The (210) surface of Co3V2O8 (P4332) was studied in ML-r²SCAN+U, where its ionization energy equals 6.6 eV.

a (100)-oriented MgB2C2 surface (Pnnm, orthorhombic) was studied in ML-DFT-r2SCAN, where its ionization energy equals 2.4 eV.

Within ML-DFT-r2SCAN, the (11-1) surface of Cs5Gd3Mg3Ga2Te14 (P1) is found to have an ionization energy of 4.3 eV.

Within ML-r²SCAN+rVV10, the (100) facet of strontium tin selenide SrSn2Se4 (I222, orthorhombic) is found to have an ionization energy of 5.5 eV.

Within ML-r²SCAN+rVV10, the (110) facet of silver cadmium aluminum telluride AgCdAlTe3 (I-42d, tetragonal) is found to have an ionization energy of 5.5 eV.

The (012) surface of MgCdO2 (Pmc21) was studied in ML-DFT-r2SCAN, where its ionization energy equals 5.7 eV.

Within ML-DFT-r2SCAN, the (011) facet of cesium lithium plutonium oxide CsLiPuO3 (P2_1/m, monoclinic) is found to have an ionization energy of 2.2 eV.

Within ML-DFT-r2SCAN, a (11-20)-oriented Ge4Se3S surface (R3m, rhombohedral) is found to have an ionization energy of 4.9 eV.

Within ML-r²SCAN+rVV10, the (010) facet of lithium silver aluminum telluride LiAgAl2Te4 (Cc, monoclinic) is found to have an ionization energy of 5.6 eV.

a (110)-oriented Sr2Ca2Fe4S5O5 surface (Pbam, orthorhombic) was studied in ML-DFT-r2SCAN, where its ionization energy equals 4.7 eV.

Within ML-DFT-r2SCAN, the (100) facet of yttrium iron gallium oxide Y2FeGaO6 (P2_1/c, monoclinic) is found to have an ionization energy of 5.6 eV.

Within ML-DFT-r2SCAN, the (001) facet of sodium lithium zirconium oxide Na3LiZr2O6 (C2/m, monoclinic) is found to have an ionization energy of 3.8 eV.

Within ML-DFT-r2SCAN, a (110)-oriented Li3SbSe4 surface (Pmn2_1, orthorhombic) is found to have an ionization energy of 6.0 eV.

a (100)-oriented SrMgGa4CS6 surface (Cm, monoclinic) was studied in ML-DFT-r2SCAN, where its ionization energy equals 5.5 eV.

Within ML-DFT-r2SCAN, the (20-23) facet of magnesium polonide (MgPo) (P6_3/mmc, hexagonal) is found to have an ionization energy of 4.9 eV.

The (011) surface of ZnAl2SiN4 (P21) was studied in ML-DFT-r2SCAN, where its ionization energy equals 5.3 eV.